Surrogate-model predictions

Formula & Theory & Remark & Work of separation [J/m²] \\
\hline
film of CoSi2(111) on Pt(110) & estimated r2SCAN+rVV10 & - & 4.26 \\
film of Pt2Si(100) on ZnTe(100) & estimated r2SCAN+rVV10 & this method failed a lab check: work of separation & 1.29 \\